Output of a DFT surrogate for real and hypothetical materials (not simulated directly):

Formula  Symmetry  Functional  Crystal binding energy relative to isolated atoms [eV per atom]
Ba<sub>4</sub>Zr<sub>2</sub>Zn<sub>3</sub>Ga<sub>8</sub>Ag<sub>3</sub>  P-4m2, #115  ML-r2SCAN meta-GGA  3.14
Na<sub>4</sub>SeS  P6<sub>3</sub>/mmc, #194  ML-r2SCAN meta-GGA  2.85
LuCu<sub>2</sub>SbPd<sub>6</sub>  Pmma, #51  ML-r2SCAN meta-GGA  4.42
Zr<sub>6</sub>VPt<sub>5</sub>  Cmc2<sub>1</sub>, #36  ML-r2SCAN meta-GGA  6.56
HgTa<sub>2</sub>S<sub>5</sub>  Cmcm, #63  ML-r²SCAN+rVV10  5.02
AgCoS4  P21/c  ML-r2SCAN meta-GGA  3.46
C<sub>9</sub>H<sub>3</sub>N<sub>3</sub>  P2<sub>1</sub>, #4  ML-r2SCAN meta-GGA  5.68
Mg<sub>2</sub>P<sub>7</sub>Cl  P2<sub>1</sub>/m, #11  ML-r²SCAN+rVV10  3.54